ML-r²SCAN+U gives Fe9Ga2MnY2O17 (P21, monoclinic) a distance to the next conduction band of its spin of 0.10 eV. ML-r2SCAN meta-GGA gives AlLiMnS4 (Imma, orthorhombic) a distance to the next conduction band of its spin of 0.03 eV. ML-r²SCAN+U gives Co2ZnCdF8 (Pnnm, orthorhombic) a distance to the next conduction band of its spin of 0.77 eV. ML-r²SCAN+rVV10 gives ReCs2I6 (Fm-3m, cubic) a distance to the next conduction band of its spin of 0.10 eV.